SnSbAuS [No. 166] | ML-r²SCAN | resistivity ρ at 300 K 68 μΩ-cm
crystalline Cr3Nb/amorphous HfO2 gate stack | ML-r²SCAN (remark: a learned potential made the glass) | rigid work of separation 3.26 J m⁻²
monolayer GaTe on Bi(01-12) | ML-r2SCAN+rVV10 | unrelaxed W_sep 0.28 J m⁻²
amorphous Sn0.83Mg0.1Zn0.07O1.83 | ML-r²SCAN (remark: a learned potential made the glass) | static dielectric constant 14.4
amorphous AlSiYOxNy (Al:Si:Y = 42:31:27, O:N = 68:32) | ML-r2SCAN with HSE06's shift (remark: a learned potential made the glass; this method failed a lab check) | estimated optical band gap Eg from the Tauc plot 4.72 eV
SnGePdF6 [No. 146] | ML-r2SCAN+rVV10 | average electron effective mass 9.5 m0
Ba4Tl3CsS6 [No. 2], (010) facet | ML-r2SCAN+rVV10 | surface energy γ 0.37 J m⁻²
Y3LiGeS7 [No. 173] | ML-r²SCAN | static relative permittivity 15.9
GaCs2H3P4O14 [No. 14] | ML-r²SCAN | average electron effective mass 0.51 m0
Hg2CuBiF2 [No. 15], (001) facet | ML-r²SCAN | surface energy γ 0.21 J m⁻²
C16H20S8O8Mo [No. 2] | ML-r2SCAN+rVV10 | ΔHf -0.32 eV atom⁻¹
amorphous Si0.48Al0.39Hf0.13O1.805 | ML-r2SCAN with HSE06's shift (remark: a learned potential made the glass; this method failed a lab check) | estimated optical band gap Eg from the Tauc plot 6.24 eV
largely disordered Cd on amorphous Al2O3 | ML-r²SCAN (remark: a learned potential made the glass; this method failed a lab check) | effective work function of the metal on the dielectric 3.95 eV
Be in contact with O-terminated diamond (110) | ML-r2SCAN with HSE06 band edges (remark: this method failed a lab check) | ΦBn 2.66 eV
HfIn/amorphous ZrO2 gate stack | ML-r²SCAN (remark: a learned potential made the glass; this method failed a lab check) | effective work function of the metal on the dielectric 3.78 eV
BaSi3Te2S6 [No. 2], F-on-Te substitution (F_Te) | ML-r2SCAN+rVV10 with HSE06 band edges (remark: further charges may be stable) | (1+/0) charge transition level above the VBM 0.97 eV